Machine-learning estimates, not calculations

Within ML-estimated r2SCAN+rVV10, the MoB$_{2}$ (01$\bar{1}$2)/Mg (0001) interface is found to have an ideal work of separation (W$_{sep}$) of 2.64 J/m^2.